Ca2RhPd7 (P-4m2) / ML-r²SCAN / N(E_F) 0.8 per eV per atom
WCrPd6 (P4/mmm) / ML-r²SCAN / transport spin polarization 8 %